These calculated values have been blurred a little, so none is exact

[approximate r2SCAN] SrTiO3 [I4/mcm], Co interstitial in charge state +2, tetragonal, unpaired electrons: 1 (remark: The search reached its limit of time before it had tried every likely hop, so a lower path is likelier than usual; If the spin changes on the way, to 3 unpaired electrons, the barrier in r2SCAN could be as low as 1.56 eV; If the spin changes on the way, to 3 unpaired electrons, the barrier in HSE06 could be as low as 1.48 eV): migration enthalpy (in all three dimensions) = 1.82 eV
[approximate r2SCAN] zinc-blende ZnS, mobile interstitial B in charge state -1: migration barrier (in all three dimensions) = 1.06 eV
[approximate r2SCAN] MgO [Fm-3m], Zr migration by the interstitial mechanism, rock-salt, charge +4 (remark: 1 of the search's elastic bands or relaxations gave no result, which could hide a lower path; r2SCAN's barrier changed by -0.43 eV from the smaller supercell to the larger, so it may not be converged in the cell's size): migration energy (in all three dimensions) = 4.04 eV